Rough figures, taken from calculations and perturbed at random

approximate DFT-r2SCAN predicts that diffusion of interstitial argon in diamond-cubic carbon (net charge 0) (remark: At the highest saddle the closed shell isn't the lowest electronic state) has a migration barrier (in all three dimensions) of 3.02 eV.
approximate DFT-HSE06 predicts that diffusion of interstitial chlorine in gallium(III) antimonide (GaSb) (singly negative) has a migration barrier (in all three dimensions) of 1.45 eV.
approximate DFT-HSE06 gives As migration by the interstitial mechanism in LiTaO3 (space group R3c) (rhombohedral, charge +5) (remark: The lowest form's or the saddle's largest moves, in the smaller cell and then in HSE06, add up to over 0.8 Å, so HSE06's value is less sure) a migration barrier (in all three dimensions) of 2.7 eV.
approximate DFT-r2SCAN predicts that B migration by the interstitial mechanism in ZnTe (space group F-43m) (zinc-blende, charge -1) has a migration barrier (in all three dimensions) of 0.5 eV.
approximate DFT-r2SCAN predicts that diffusion of interstitial platinum in zinc-blende boron nitride (net charge 0) has a migration barrier (in all three dimensions) of 4.13 eV.
approximate DFT-r2SCAN predicts that diffusion of interstitial sulfur in rutile germanium oxide (doubly positive) has a migration barrier (along [1 1 0]) of 1.74 eV.
approximate DFT-HSE06 predicts that Be migration by the vacancy mechanism in Y2O3 (space group Ia-3) (bixbyite, on Y's site, paired with a vacancy of Y, charge -4) (remark: The guest and the vacancy have formal charges of one sign, so they may repel, and be kept together only by the definition) has a migration barrier (in all three dimensions) of 2.16 eV.
approximate DFT-r2SCAN predicts that diffusion of interstitial copper in indium(III) phosphide (InP) (singly positive) has a migration barrier (in all three dimensions) of 1.11 eV.
approximate DFT-HSE06 predicts that N migration by the interstitial mechanism in BAs (space group F-43m) (zinc-blende, charge -1) has a migration barrier (in all three dimensions) of 1.3 eV.
approximate DFT-r2SCAN predicts that P migration by the interstitial mechanism in MgO (space group Fm-3m) (rock-salt, charge -1) has a migration barrier (in all three dimensions) of 0.81 eV.
approximate DFT-r2SCAN predicts that diffusion of interstitial tantalum in elemental silicon (Si) (singly positive, unpaired electrons: 2) has a migration barrier (in all three dimensions) of 3 eV.
approximate DFT-HSE06 predicts that diffusion of interstitial antimony in β-gallia (net charge +5) (remark: r2SCAN's barrier changed by +0.42 eV from the smaller supercell to the larger, so it may not be converged in the cell's size; In r2SCAN a form with the displaced host atom further from the guest, or the host further rearranged, lies up to 0.7 eV below the lowest compact form; The r2SCAN search in 90 sites also met a path whose top is at only about 1.3 eV) has a migration barrier (along [0 0 1]) of 2.38 eV.